| Crystal | Functional | Free energy of solute segregation to grain boundaries [eV] |
|---|---|---|
| Ca in Cu at 850 K | ML-r2SCAN | -1.3 |
| Al(Cd) alloy at 550 K | ML-r2SCAN | -0.4 |
| Co(F) alloy at 650 K | ML-r2SCAN | -1.3 |
| Al(Sn) alloy at 500 K | ML-r2SCAN | -0.7 |
| W(B) alloy at 900 K | ML-r2SCAN | -3.4 |
| Al(P) alloy at 850 K | ML-r2SCAN | -0.6 |
| P in hcp Co at 700 K | ML-r2SCAN | -0.8 |
| Pt(Mg) alloy at 400 K | ML-r2SCAN | 0.0 |
| Ru(In) alloy at 800 K | ML-r2SCAN | -0.7 |
| Ni(V) alloy at 500 K | ML-r2SCAN | -0.2 |
| Ag(In) alloy at 600 K | ML-r2SCAN | -0.1 |
| Ni(Sb) alloy at 550 K | ML-r2SCAN | -0.7 |